Surrogate-model predictions

PtGe(101)/SrF2(111); estimated r2SCAN+rVV10 (remark: this method failed a lab check: work of separation); work of separation: 0.42 J/m²